| crystal | method | remark | result |
|---|---|---|---|
| Ba0.5Sr0.5Zr0.5Hf0.5O3/PbTiO3 on KTaO3(001) | an ML model of a dielectric-dependent hybrid with spin–orbit coupling | this method failed a lab check | CBM of PbTiO3 relative to Ba0.5Sr0.5Zr0.5Hf0.5O3 -1.89 eV |
| Ba0.5Ca0.5Sn0.75Ti0.25O3/Ca0.5Pb0.5SnO3 on Ba0.5Ca0.5Sn0.75Ti0.25O3(001) | an ML model of a dielectric-dependent hybrid with spin–orbit coupling | this method failed a lab check | CBM of Ca0.5Pb0.5SnO3 relative to Ba0.5Ca0.5Sn0.75Ti0.25O3 -0.47 eV |
| PbZr0.25Hf0.75O3/PbTiO3 heterojunction, pseudomorphic on LSAT(001) | an ML model of a dielectric-dependent hybrid with spin–orbit coupling | this method failed a lab check | CBM of PbTiO3 relative to PbZr0.25Hf0.75O3 -0.41 eV |
| β-Al0.5In0.25Ga1.25O3/β-Al1.5Ga0.5O3 heterojunction, pseudomorphic on β-Al1.5In0.25Ga0.25O3(010) | an ML model of a dielectric-dependent hybrid with spin–orbit coupling | this method failed a lab check | CBM of β-Al1.5Ga0.5O3 relative to β-Al0.5In0.25Ga1.25O3 1.35 eV |
| SrZrO3/NaNbO3 on Ba0.5Pb0.5TiO3(001) | an ML model of a dielectric-dependent hybrid with spin–orbit coupling | this method failed a lab check | CBM of NaNbO3 relative to SrZrO3 -2.21 eV |
| β-Al1.5Ga0.5O3/β-Ga2O3 on β-Al0.5In0.5GaO3(−201) | an ML model of a dielectric-dependent hybrid with spin–orbit coupling | this method failed a lab check | CBM of β-Ga2O3 relative to β-Al1.5Ga0.5O3 -1.17 eV |
| β-AlIn0.25Ga0.75O3/β-AlIn0.5Ga0.5O3 heterojunction, pseudomorphic on β-Al0.5Ga1.5O3(001) | an ML model of a dielectric-dependent hybrid with spin–orbit coupling | this method failed a lab check | CBM of β-AlIn0.5Ga0.5O3 relative to β-AlIn0.25Ga0.75O3 -0.44 eV |
| LaAl0.25In0.75O3/KTa0.25Sb0.75O3 heterojunction, pseudomorphic on LaAl0.75Sc0.25O3(001) | an ML model of a dielectric-dependent hybrid with spin–orbit coupling | this method failed a lab check | CBM of KTa0.25Sb0.75O3 relative to LaAl0.25In0.75O3 -2.62 eV |
| PbZr0.25Sn0.75O3/K0.5Na0.5TaO3 on LaAlO3(001) | an ML model of a dielectric-dependent hybrid with spin–orbit coupling | this method failed a lab check | CBM of K0.5Na0.5TaO3 relative to PbZr0.25Sn0.75O3 -0.25 eV |
| LaScO3/BaSnO3 on Ba0.5Pb0.5HfO3(001) | an ML model of a dielectric-dependent hybrid with spin–orbit coupling | this method failed a lab check | CBM of BaSnO3 relative to LaScO3 -3.54 eV |
| CaSnO3/LaInO3 heterojunction, pseudomorphic on La0.5Bi0.5ScO3(001) | an ML model of a dielectric-dependent hybrid with spin–orbit coupling | this method failed a lab check | CBM of LaInO3 relative to CaSnO3 1.14 eV |
| Ca0.5Pb0.5ZrO3/SrSnO3 heterojunction, pseudomorphic on PbSnO3(001) | an ML model of a dielectric-dependent hybrid with spin–orbit coupling | this method failed a lab check | CBM of SrSnO3 relative to Ca0.5Pb0.5ZrO3 -1.77 eV |